Calculated results with some random noise added

Within approximate DFT-HSE06, a defect pair of a substitutional Sn impurity at the Hf site and a substitutional Sn impurity at the Hf site in baddeleyite-type hafnium oxide is found to have a binding energy (positive = bound) for (Sn_Hf-Sn_Hf)^2- formed from Sn_Hf^2- + Sn_Hf^0 of 0.07 eV.